Crystal	Space group	System	Method	E_f [eV]
UPb2Ag2S6	#12	neutral uranium vacancy, U-rich	ML-r²SCAN+rVV10	7.99
Cu2MgO4	Imma	neutral O vacancy, O-rich	ML-DFT-r2SCAN	1.54
Ra2SiO4	#62	neutral oxygen vacancy, O-rich	ML-DFT-r2SCAN	5.95
ZnBaSe2	#31	neutral zinc vacancy, Zn-rich	ML-r²SCAN+rVV10	2.68
wurtz-stannite CdAg2SiS4	-	neutral sulfur vacancy, S-rich	ML-DFT-HSE06	2.35
Sc4RhGa3	Pmm2	neutral Sc vacancy, Sc-rich	ML-DFT-r2SCAN	2.51
Cu3La	#221	neutral lanthanum vacancy, La-rich	ML-DFT-r2SCAN	1.41
NbScO4	#12	neutral scandium vacancy, Sc-rich	ML-r²SCAN+U	14.02
Cd2Dy5Tb5Se8	#87	neutral selenium vacancy, Se-rich	ML-r²SCAN+rVV10	4.86
MoPrO4Br	#2	neutral molybdenum vacancy, Mo-rich	ML-DFT-r2SCAN	10.83
Al7YN8	#8	neutral yttrium vacancy, Y-rich	ML-DFT-r2SCAN	7.33
Au3CuSc2	#191	neutral copper vacancy, Cu-rich	ML-DFT-r2SCAN	0.65
AlSc3O6	#148	neutral oxygen vacancy, O-rich	ML-DFT-r2SCAN	6.99
AlMg3N3	#194	neutral nitrogen vacancy, N-rich	ML-DFT-r2SCAN	3.56
TiMgO3	#161	neutral titanium vacancy, Ti-rich	ML-DFT-r2SCAN	14.74
Cu4Y3Si4	#59	neutral copper vacancy, Cu-rich	ML-DFT-r2SCAN	1.33
SnSe2	#14	neutral tin vacancy, Sn-rich	ML-r²SCAN+rVV10	2.07
Ba2CaN2	I4/mmm	neutral N vacancy, N-rich	ML-DFT-r2SCAN	1.35
Ba2CaIr	Immm	neutral Ca vacancy, Ca-rich	ML-DFT-r2SCAN	1.64
Rh2Ni5O8	#2	neutral nickel vacancy, Ni-rich	ML-DFT-r2SCAN	1.71
Ba2NiSeO6	R-3m	neutral O vacancy, O-rich	ML-DFT-r2SCAN	2.12
ZnBa2GeN	#11	neutral nitrogen vacancy, N-rich	ML-DFT-r2SCAN	0.81
Ti6Sb2N	#164	neutral nitrogen vacancy, N-rich	ML-DFT-PBEsol	3.90
Cu4NbMn3S16	#14	neutral manganese vacancy, Mn-rich	ML-DFT-r2SCAN	3.20
BaSiO3	#2	neutral barium vacancy, Ba-rich	ML-DFT-r2SCAN	10.58
Sc2BaSe4	#59	neutral barium vacancy, Ba-rich	ML-DFT-r2SCAN	6.37
ordered GeSe0.5S0.5	#31	neutral selenium vacancy, Se-rich	ML-DFT-r2SCAN	2.30
Zr13Hf3N16	Pm-3m	neutral N vacancy, N-rich	ML-DFT-r2SCAN	1.85
MnCaSiS4	#63	neutral calcium vacancy, Ca-rich	ML-r²SCAN+rVV10	6.40
mückeite (NiCuBiS3)	-	neutral bismuth vacancy, Bi-rich	ML-DFT-r2SCAN	2.07
V4RaO6	#123	neutral oxygen vacancy, O-rich	ML-DFT-r2SCAN	5.60
SnS2	#43	neutral tin vacancy, Sn-rich	ML-r²SCAN+rVV10	2.27